Estimated by a model fitted to DFT

- F-43m TiNiSn(110) on R-3m BaTiF6(01-12): estimated r2SCAN+rVV10 work of separation W$_{sep}$ 0.9 J/m^2
- cubic Nb$_3$Au(100)/hexagonal BeO(10-10): estimated r2SCAN+rVV10 (remark: this method failed a lab check: work of separation) work of separation W$_{sep}$ 1.3 J/m^2
- hexagonal Ti$_3$SiC$_2$(0001)/orthorhombic TlF(100): estimated r2SCAN+rVV10 (remark: this method failed a lab check: work of separation) work of separation W$_{sep}$ 1.3 J/m^2
- cubic PbS(100)/trigonal CaO$_2$H$_2$(0001): estimated r2SCAN+rVV10 work of separation W$_{sep}$ 0.3 J/m^2
- Fm-3m NbN(100) on Fm-3m Co2MnSn(100): estimated r2SCAN+rVV10 work of separation W$_{sep}$ 3.3 J/m^2
- hexagonal NbN(10-10)/orthorhombic NiSi(111): estimated r2SCAN+rVV10 work of separation W$_{sep}$ 2.4 J/m^2
- hexagonal YB$_2$(10-11)/monoclinic BaBiO$_3$(111): estimated r2SCAN+rVV10 (remark: this method failed a lab check: work of separation) work of separation W$_{sep}$ 3.7 J/m^2
- hexagonal Pm(0001)/cubic TmTl(110): estimated r2SCAN+rVV10 work of separation W$_{sep}$ 2.1 J/m^2
- orthorhombic Pd$_2$B(010)/cubic Ni$_3$Ge(100): estimated r2SCAN+rVV10 work of separation W$_{sep}$ 4.2 J/m^2
- cubic YAg(100)/cubic HfW$_2$(110): estimated r2SCAN+rVV10 work of separation W$_{sep}$ 3.7 J/m^2
- Pbcn W2C(101) on P63mc CdS(10-10): estimated r2SCAN+rVV10 (remark: this method failed a lab check: work of separation) work of separation W$_{sep}$ 2.3 J/m^2
- tetragonal In(101)/trigonal SrMg$_2$N$_2$(0001): estimated r2SCAN+rVV10 (remark: this method failed a lab check: work of separation) work of separation W$_{sep}$ 0.9 J/m^2
- hexagonal YGa$_2$(0001)/cubic Au(111): estimated r2SCAN+rVV10 work of separation W$_{sep}$ 2.9 J/m^2
- P-62m Pd2Si(10-10) on P21/m Nb2Se3(10-1): estimated r2SCAN+rVV10 work of separation W$_{sep}$ 1.1 J/m^2
- V(110) on OsO2(110) (rutile structure): estimated r2SCAN+rVV10 (remark: this method has passed no lab check, and failed one on pairs that react) work of separation W$_{sep}$ 5.2 J/m^2
- monoclinic NbAs$_2$(10-1)/hexagonal BaAgP(10-10): estimated r2SCAN+rVV10 (remark: this method failed a lab check: work of separation) work of separation W$_{sep}$ 1.1 J/m^2
- Pm-3m ErMg(111) on P6/mmm SrPd5(11-21): estimated r2SCAN+rVV10 work of separation W$_{sep}$ 3.6 J/m^2
- orthorhombic Ti$_6$Ge$_5$(010)/trigonal HfS$_2$(0001): estimated r2SCAN+rVV10 (remark: this method failed a lab check: work of separation) work of separation W$_{sep}$ 0.8 J/m^2
- Pm-3m TbMg(100) on Pnnm PtGe2(110): estimated r2SCAN+rVV10 work of separation W$_{sep}$ 2.9 J/m^2
- 4H SiC(0001)B on R-3 MgPSe3(0001): estimated r2SCAN+rVV10 work of separation W$_{sep}$ 0.6 J/m^2
- cubic Mo(100)/rhombohedral RbLaO$_2$(0001): estimated r2SCAN+rVV10 (remark: this method failed a lab check: work of separation) work of separation W$_{sep}$ 0.3 J/m^2
- orthorhombic BaPd(010)/monoclinic ZrTe$_3$(001): estimated r2SCAN+rVV10 work of separation W$_{sep}$ 1.1 J/m^2
- orthorhombic SrSi$_6$N$_8$(110)/monoclinic Lu$_2$SiO$_5$(20-1): estimated r2SCAN+rVV10 work of separation W$_{sep}$ 2.3 J/m^2
- Pm-3m ZrRu(110) on Pbam Ru5Si3(010): estimated r2SCAN+rVV10 work of separation W$_{sep}$ 4.3 J/m^2
- cubic NdMg$_2$(111)/cubic LaSn$_3$(111): estimated r2SCAN+rVV10 work of separation W$_{sep}$ 1.8 J/m^2
- tetragonal Ga$_2$AsP(001) [zincblende (100)]/cubic GaP(110): estimated r2SCAN+rVV10 work of separation W$_{sep}$ 1.2 J/m^2
- tetragonal Zr$_5$Te$_4$(110)/tetragonal InGaSb$_2$(100) [zincblende (110)]: estimated r2SCAN+rVV10 (remark: this method failed a lab check: work of separation) work of separation W$_{sep}$ 0.7 J/m^2
- tetragonal Mo$_5$Si$_3$(110)/cubic SrMg(110): estimated r2SCAN+rVV10 work of separation W$_{sep}$ 2.2 J/m^2
- orthorhombic Bi$_2$S$_3$(100)/cubic Rb$_2$Se(110): estimated r2SCAN+rVV10 work of separation W$_{sep}$ 0.5 J/m^2
- Pm-3n Mo3Si(110) on P6/mmm LaZn5(0001): estimated r2SCAN+rVV10 work of separation W$_{sep}$ 3.7 J/m^2
- cubic Cr(111)/orthorhombic V$_6$Si$_5$(110): estimated r2SCAN+rVV10 work of separation W$_{sep}$ 4.1 J/m^2
- tetragonal YSi$_2$(101)/orthorhombic CuSbS$_2$(001): estimated r2SCAN+rVV10 (remark: this method failed a lab check: work of separation) work of separation W$_{sep}$ 1.4 J/m^2